- V(110) on TiC(001) (rock salt structure): ML-r2SCAN+rVV10 (remark: this method failed a lab check) work of separation 4.19 J/m²
- nickel monoaluminide (110)/anti-rutile-type dititanium nitride (110) interface: ML-r2SCAN+rVV10 (remark: this method failed a lab check) work of separation 3.00 J/m²
- Sb(0001) on Y2O3(110) (bixbyite structure): ML-r2SCAN+rVV10 (remark: this method failed a lab check) work of separation 0.46 J/m²
- titanium aluminide (101)/C-terminated tungsten carbide-type molybdenum monocarbide (0001) interface: ML-r2SCAN+rVV10 (remark: this method failed a lab check) work of separation 6.35 J/m²
- rhenium(0001)/Sr-terminated cubic perovskite-type SrVO3(001) interface: ML-r2SCAN+rVV10 (remark: this method failed a lab check) work of separation 1.13 J/m²
- thallium(0001)/rhenium diboride-type rhenium diboride (10−10) interface: ML-r2SCAN+rVV10 (remark: this method failed a lab check) work of separation 1.90 J/m²
- Os(0001) on NbSi2(11−21) (C40 structure): ML-r2SCAN+rVV10 (remark: this method failed a lab check) work of separation 4.76 J/m²
- Co(0001) on Ni2B(101) (CuAl2 structure): ML-r2SCAN+rVV10 (remark: this method failed a lab check) work of separation 4.38 J/m²